README: all listed values are machine-learned estimates of what the stated method would give and should not be cited as calculations or measurements. Some random noise has been added.

The entry for the interface between Au(111) and HfN(110) (rock salt type) containing boron at a dose of 6.9e14 cm^-2 (remark: this method has passed no lab check, and failed one on pairs that react) records the estimated r2SCAN+rVV10 relaxed work of adhesion as 2.46 J/m2.
In the estimated r2SCAN+rVV10 description of an interface holding carbon at a coverage of 2.12 ML between Sb(0001) and C-terminated W$_{2}$C(110) (ζ-Fe2N type) (remark: this method has passed no lab check, and failed one on pairs that react), the impurity-modified work of separation is about 0.8 J/m2.
Estimated r2SCAN+rVV10 puts the relaxed work of adhesion for the CuAu(101)/Ta$_{2}$Si(112) (CuAl2 type) junction incorporating boron impurities at 1.3e15 cm⁻² (remark: this method has passed no lab check, and failed one on pairs that react) at 2.58 J/m2.
Density functional theory with estimated r2SCAN+rVV10 puts the relaxed separation energy per unit area for a layer of Sr(111) on a substrate of TaN-terminated Ta$_{2}$N($\bar{1}$2$\bar{1}$1) (ε-Fe2N type) with 5.9 atoms of hydrogen per square nanometre sandwiched between them (remark: this method has passed no lab check, and failed one on pairs that react) at about 1.6 J/m2.
The interfacial work of separation (both surfaces relaxed, impurity retained by the one that binds it more strongly) for the Ir(111)/Ta$_{2}$O$_{5}$(111) (B-type pentoxide type) interface with a sheet density of 4.0e14 chlorine atoms per cm² (remark: this method failed a lab check: a work of adhesion's change between two substrates), according to estimated r2SCAN+rVV10, is 0.3 J/m2.
For the TiN(001)-on-Ta-terminated Ta$_{2}$AlC(0001) (211 MAX type) interface carrying carbon at a coverage of 0.14 ML (remark: not checked against measurements), the estimated r2SCAN meta-GGA work of adhesion (energy per area to part the interface into relaxed surfaces, leaving the impurity where the energy is lower) is 1.8 J/m2.
We report the estimated r2SCAN meta-GGA relaxed interfacial work of separation for the Ir(111)/ZnAl$_{2}$O$_{4}$(001) (spinel type) interface after the addition of 12.3 atoms of sulfur per square nanometre (remark: not checked against measurements) as 0.3 J/m2.
